{"formula": "BIr2Al8", "sg": "Immm", "xc": "ML-r²SCAN", "N(E_F) [per eV per atom]": 0.18}